Machine-learning estimates, not calculations

With ML-estimated r2SCAN, we obtain for mobile interstitial Ar, q = 0 in HfZrO4 (ordered ferroelectric) a migration energy of 1.5 eV.

Calculations on Au substituting C and migrating via a C vacancy [-1] in diamond with ML-estimated r2SCAN yield a diffusion barrier of 9.75 eV.

With ML-r2SCAN, we obtain for Zn-site Mg with an adjacent Zn vacancy in the -2 charge state in zinc-blende ZnTe a migration barrier of 1.29 eV.

Calculations on the +3 state of the interstitial Ta atom in SiGe, ordered as zinc blende (the real alloy is random) with surrogate r2SCAN yield a migration barrier of 1.82 eV.

Calculations on S migration by the interstitial mechanism in Si3N4 [P63/m] (β-phase, charge +2) with ML-r2SCAN yield a migration energy of 0.62 eV.

With ML-predicted r2SCAN, we obtain for vacancy-assisted S on O sites (with V_O) [0] in SnO [P4/nmm] (tetragonal) a migration barrier of 1.97 eV.

With surrogate r2SCAN, we obtain for Ru(i)(0) in Cu2O (cuprite) a migration barrier of 0.92 eV.

Calculations on substitutional I on the N sublattice diffusing with a N vacancy in ZrN [Fm-3m] (rock-salt) with ML-estimated r2SCAN yield a migration barrier of 3.71 eV.

With ML-predicted r2SCAN meta-GGA, we obtain for interstitial vanadium diffusion in tetragonal ZrSiO$_{4}$ [I4$_{1}$/amd, #141] (zircon-type, charge state +3) a migration barrier of 0.81 eV.

Calculations on Sb on interstitial sites carrying total charge -1 in rhombohedral LaAlO3 with estimated r2SCAN yield a hopping barrier for long-range diffusion of 0.9 eV.

With ML-HSE06, we obtain for interstitial vanadium diffusion in 3C-silicon carbide (q=+3) a migration barrier of 3.02 eV.

Calculations on P on O moving with a neighbouring V_O carrying total charge -1 in bixbyite Y2O3 with ML-predicted HSE06 yield a diffusion barrier of 3.01 eV.

Calculations on Al(i) in charge state +1 in ZnO [P63mc] (wurtzite) with ML-estimated r2SCAN yield a kinetic barrier to long-range diffusion of 1.1 eV.

With ML-predicted r2SCAN, we obtain for Sb(i)^-1 in GeO2 [P3121] (α-quartz) a hopping barrier for long-range diffusion of 1.17 eV.

With ML-estimated HSE06, we obtain for Pt on interstitial sites carrying total charge 0 in ZrO2 (tetragonal) a migration energy of 1.47 eV.

With estimated HSE06, we obtain for the 0 state of interstitially diffusing Pd in GaSb (zinc-blende) a migration enthalpy of 0.26 eV.

With ML-predicted HSE06, we obtain for Sn migration by the vacancy mechanism in Si [Fd-3m] (diamond-cubic, on Si's site, paired with a vacancy of Si, charge +2) an energy barrier for diffusion (excluding formation) of 1.85 eV.

Calculations on Ti(Si) diffusing via V(Si) in fluorite-type NiSi2 with surrogate r2SCAN yield a migration energy of 1.94 eV.

With ML-estimated r2SCAN, we obtain for the Pd_Ir-V_Ir pair in Ir [Fm-3m] (fcc) a migration barrier of 2.49 eV.

With ML-predicted r2SCAN, we obtain for the Br interstitial in charge state +1 in CdTe [F-43m] (zinc-blende) a kinetic barrier to long-range diffusion of 0.56 eV.

With surrogate r2SCAN, we obtain for Si substituting O and migrating via a O vacancy carrying total charge 0 in Ga2O3 [C2/m] (β-phase) a kinetic barrier to long-range diffusion of 2.96 eV.

Calculations on interstitial vanadium diffusion in rhombohedral yttrium oxyfluoride [R3̄m, rhombohedral] (2+ charge state) with surrogate r2SCAN yield a migration barrier of 1.94 eV.

With ML-predicted HSE06, we obtain for substitutional C on the Al sublattice diffusing with a Al vacancy [-2] in α-Al2O3 a hopping barrier for long-range diffusion of 2.61 eV.

Calculations on the As_C–V_C complex in TiC (rock-salt) with ML-r2SCAN yield an activation energy for migration of 4.39 eV.

With ML-predicted r2SCAN, we obtain for I on O moving with a neighbouring V_O in charge state -1 in LiTaO3 (rhombohedral) a migration energy of 3.85 eV.

With surrogate HSE06, we obtain for Cl(i) with charge -1 in MgO [Fm-3m] (rock-salt) a rate-limiting migration barrier of 1.39 eV.

With ML-estimated r2SCAN, we obtain for the +3 state of Fe atom at an interstitial site in monoclinic HfO2 a migration barrier of 3.29 eV.

Calculations on interstitial Sb atoms carrying total charge +3 in Ge (diamond-cubic) with estimated r2SCAN yield a rate-limiting migration barrier of 1.38 eV.